1. KSi2NO5 [P1]: ML-r2SCAN+rVV10 bulk modulus 39.7 GPa
2. Ba(110) on KBr(110) (rock salt structure): ML-r2SCAN+rVV10 with HSE06 band edges electron barrier 0.56 eV
3. YScWO6 [P-31c]: ML-HSE06 electronic permittivity 4.25
4. melt-quenched amorphous (TeO2)0.77(HfO2)0.16(TiO2)0.07: ML-r2SCAN with HSE06's shift (remark: a learned potential made the glass; this method failed a lab check) predicted Tauc gap 3.63 eV
5. melt-quenched amorphous Hf40Ge43Si17 (at.%): ML-r2SCAN with HSE06's shift (remark: a learned potential made the glass; this method failed a lab check) predicted Tauc gap 2.26 eV
6. Cd1 Rb1 Se3 Sm1 [P-1]: ML-r2SCAN mean lattice thermal conductivity with one isotope of each element at 300 K by the Boltzmann equation in r2SCAN 0.85 W/(m K)
7. Br1 Cl3 F1 Na1 Sr2(001) [P-1]: ML-r2SCAN+rVV10 ionization potential 7.55 eV
8. As1 Ga1 O1 Sr1 [R3m]: ML-HSE06 static dielectric constant 12.0
9. CaO(100) on top of AgI(110): ML-r2SCAN+rVV10 with HSE06 band edges valence offset (film less substrate) -0.41 eV
10. O4 Sb1 Sc1 [I41md]: ML-r2SCAN+U (remark: without LO-TO splitting) highest zone-center phonon 781 cm-1
11. N4 P1 Y3 [R3m]: ML-HSE06 with spin-orbit coupling where it matters, averaged at 300 K, over all directions mean hole mass in HSE06 0.74 mₑ
12. CuPd(110)/YAlO3(001) stack: ML-r2SCAN+rVV10 with HSE06 band edges electron barrier 3.94 eV